Estimates, from a fitted model

Columns: ML-estimated volume per atom V₀ [Å^3]; ML-estimated bulk modulus [GPa]; ML-estimated enthalpy of formation [eV/at.]
NH9CoC1.9Ge0.1O4Cl2: 10.33 22 -0.81
HfSr2Te2S2: 28.9 54 -1.87
Co5Sb4: 16.36 130 -0.15
Ba3Br2O2: 27.4 40 -2.89
AlCu2La2: 23.2 56 -0.30
LuAsRu: 17.78 150 -0.96
HgAg6Ba3As6O22: 14.95 63 -1.52
ZnSi3H5N5O3: 10.22 57 -1.19
Y3Mn29B10Si4: 11.57 150 -0.37
RuInSr2O6: 13.12 150 -2.26
CeMn3B2: 12.61 140 -0.41
cubic Sn3NiGa2O (No. 227): 19.45 78 -0.54
CoNa3O2: 15.36 50 -1.36
TiLaCsO4: 16.66 68 -3.26
Ag2Zn2GdP3: 18.58 80 -0.55
Pb3Sr3K2O9F2: 16.04 80 -2.11
Na2DyBaO5: 15.24 71 -2.42
SeH8O4Cl2: 11.51 17 -0.86
ZrCO3F: 13.02 62 -2.75
Fd-3m Fe2Ti2O7: 10.54 200 -2.57
Ge5H7BrO2Ru: 14.66 24 -0.46
Cs3BN2: 27.7 22 -0.54
AlLa3N2S3: 20.5 77 -2.05
Ba2IN: 31.9 36 -1.33